compound & space group & system & method & remark & ionization energy [eV] \\
\hline
CuCdInS$_{3}$ & C2/c, monoclinic & (31$\bar{3}$) slab, from the bulk band edges & ML-DFT-r2SCAN & - & 5.2 \\
BaCaAsF & P4/nmm, tetragonal & (102) slab, from the bulk band edges & ML-DFT-r2SCAN & - & 3.5 \\
C4H4ClCsN2O3 & C2/c & (11-1) surface, from the bulk band edges & ML-DFT-HSE06 & - & 6.8 \\
ordered Ba$_{0.5}$Sr$_{0.5}$HfO$_{3}$ & I$\bar{4}$2m, tetragonal & (101) slab, from the bulk band edges & ML-DFT-r2SCAN & - & 5.8 \\
Cd$_{2}$ScCl$_{7}$ & P2$_{1}$/c, monoclinic & (001) slab, from the bulk band edges & ML-DFT-HSE06 & - & 8.7 \\
K$_{2}$NbS$_{2}$F$_{3}$ & Pnma, orthorhombic & (001) slab, from the bulk band edges & ML-DFT-r2SCAN & - & 5.5 \\
SrB2O2 & I4/mmm & (101) surface, from the bulk band edges & ML-DFT-r2SCAN & - & 4.1 \\
La2S3 & Cc & (021) surface, from the bulk band edges & ML-r2SCAN+rVV10 & - & 5.4 \\
K4Ge(N2S6)2 & C2/c & (001) surface, from the bulk band edges & ML-r2SCAN+rVV10 & - & 5.4 \\
Ge(SO$_{4}$)$_{2}$ & C2/m, monoclinic & (40$\bar{1}$) slab, from the bulk band edges & ML-DFT-r2SCAN & - & 9.5 \\
CrNbF$_{6}$ & R$\bar{3}$, rhombohedral & (0001) slab, from the bulk band edges & ML-DFT-HSE06 & - & 6.2 \\
K5CrCl8 & Cmmm & (111) surface, from the bulk band edges & ML-DFT-HSE06 & - & 6.8 \\
NiBi$_{2}$Rh$_{3}$F$_{24}$ & C222$_{1}$, orthorhombic & (310) slab, from the bulk band edges & ML-DFT-HSE06 & - & 9.9 \\
AcAgCr$_{2}$O$_{8}$ & P$\bar{3}$m1, trigonal & (0001) slab, from the bulk band edges & ML-DFT-HSE06 & - & 7.2 \\
Tl3NbSe4 & I-43m & (110) surface, from the bulk band edges & ML-r2SCAN+rVV10 & - & 5.4 \\
RbTmPtS$_{4}$ & P2$_{1}$2$_{1}$2$_{1}$, orthorhombic & (013) slab, from the bulk band edges & ML-DFT-HSE06 & 4f levels left out & 5.8 \\